Machine-learning estimates, not calculations

[ML-HSE06] monoclinic HfO2 (P21/c), P at a site normally held by O next to Lu on the Hf sublattice (remark: shallow levels aren't counted): +2/+1 thermodynamic level (from VBM) = 2.64 eV